Surrogate-model predictions

Fm-3m Rh(111) on P63/mmc GaS(0001) by ML-predicted r²SCAN+rVV10 (remark: this method failed a lab check: work of separation) -> work of separation (WoS) 1.21 J/m^2